Machine-learning estimates, not calculations

ML-r²SCAN+rVV10 predicts that a rhombohedral nickel bromide (0001)/cubic rubidium auride oxide (110) stack has a work of separation of 0.3 J m⁻².
ML-r²SCAN+rVV10 gives a film of chromium(110) on β-silicon nitride-type silicon nitride (0001) (remark: this method failed its lab check) a work of separation of 3.3 J m⁻².
ML-r²SCAN+rVV10 gives a D0a Cu3Al(001)/MAX-phase Ti2GaN(0001) stack a work of separation of 4.3 J m⁻².
ML-r²SCAN+rVV10 predicts that an orthorhombic cobalt monoboride (110)/cubic yttrium monoselenide (100) stack has a work of separation of 2.5 J m⁻².
ML-r²SCAN+rVV10 gives a cubic zirconium nitride (100)/NiAs-type rhodium monotelluride (10-10) stack a work of separation of 1.4 J m⁻².
ML-r²SCAN+rVV10 predicts that a tetragonal bismuth oxyiodide (001)/tetragonal lanthanum copper oxyselenide (101) stack has a work of separation of 0.4 J m⁻².
ML-r²SCAN+rVV10 predicts that an orthorhombic gadolinium scandate (100)/cubic copper tantalum selenide (110) stack has a work of separation of 0.9 J m⁻².
ML-r²SCAN+rVV10 gives a rhombohedral KDyS2(10-11)/rhombohedral strontium nitride bromide (10-11) stack a work of separation of 0.8 J m⁻².
ML-r²SCAN+rVV10 predicts that a film of zirconium(0001) on tin monoxide (001) (remark: this method failed a lab check: a work of adhesion's change between two substrates) has a work of separation of 1.5 J m⁻².
ML-r²SCAN+rVV10 predicts that a C11b TaNi2(110)/cubic cobalt disilicide (110) stack has a work of separation of 4.5 J m⁻².
ML-r²SCAN+rVV10 gives a body-centered cubic vanadium(110)/orthorhombic magnesium germanium nitride (100) stack (remark: this method failed a lab check: work of separation) a work of separation of 3.2 J m⁻².
ML-r²SCAN+rVV10 predicts that an α-Co2Si(001)/rhombohedral ZnPtF6(01-12) stack (remark: this method failed a lab check: work of separation) has a work of separation of 1.2 J m⁻².